We used a machine-learned model to estimate what the named method would give for every value below; these are not calculations or measurements. Some random noise has been added.

The ML-r2SCAN number for the bulk-to-interface transfer energy (dopant energy at the best interface site minus that in the semiconductor) of interstitial O located at the Si3Ge(001)/amorphous Ta0.8B0.2O2.3 boundary (remark: an idealized interface; a learned potential made the glass) is about -1.1 eV.
At the ML-HSE06 level, the binding energy (neutral pair relative to its separate neutral parts, positive if bound) for SiGe (F-43m) containing one La atom in place of a host Ge atom and an interstitial Al atom as nearest neighbours is 2.65 eV.
Question: For CaF2 containing Br on the F sublattice and substitutional Ti on the Ca site as nearest neighbours, what is the binding energy (energy released when two neutral defects form a neutral pair) in ML-HSE06? Answer: 0.15 eV.
System: an interface holding 1.4e14 C atoms per square centimetre between Pd(111) and MoB2(10-14) (rhombohedral MoB2 structure) (remark: not checked against measurements); functional: ML-r2SCAN; impurity-modified work of separation: 3.1 J/m².
According to ML-HSE06, the pairwise binding energy for a pair of adjacent defects in SiGe, ordered as zinc blende (the real alloy is random) comprising Hf occupying one Ge site and a vacant Ge site (remark: all defects neutral) equals about 2.7 eV.
This section concerns the Sc(0001)/MgAl2O4(001) (spinel structure) interface with a sheet density of 6.1e14 H atoms per cm² (remark: this method failed a lab check: a work of adhesion's change between two substrates), whose interfacial work of separation in ML-r2SCAN+rVV10 is 1.29 J/m².
We report the ML-HSE06 neutral-pair binding energy (positive when the pair is more stable than its separate neutral parts) for the nearest-neighbour pair of In substituting for Ge and Fe on the Ge sublattice in germanium as about 0.1 eV.
